Machine-learning estimates, not calculations

Task: estimate the surrogate HSE06 result for Li on Al's site next to interstitial Li in wurtzite AlN [P63mc].
Answer: binding energy (energy released on pairing) for neutral pair from neutral constituents 5.87 eV

Task: estimate the ML-predicted HSE06 result for the O_i-Li_i complex in α-Al2O3 [R-3c, rhombohedral] (remark: shallow levels aren't counted).
Answer: (-1/+1) charge transition level above the VBM 3.7 eV